Surrogate-model predictions

Crystal  Functional  Remark  Work per unit area to separate the interface into two free surfaces [J/m^2]
orthorhombic PbO (100)/trigonal HfS2 (0001) stack  surrogate r2SCAN+rVV10  -  0.29
Im-3m Nb(110) on Ibam Ba2ZnSb2(010)  surrogate r2SCAN+rVV10  this method failed a lab check: work of separation  1.29
P42/mnm RuO2(110) on I4/mcm CsN3(100)  surrogate r2SCAN+rVV10  this method failed a lab check: work of separation  0.81
P-3m1 SiTe2(01-11) on Cmcm ZrGe2(001)  surrogate r2SCAN+rVV10  -  1.33